Formula	Symmetry	Theory	Reflectance (633 nm) [%]
Au₈Pt₂Sn	C2/m, #12	ML-r²SCAN	65.2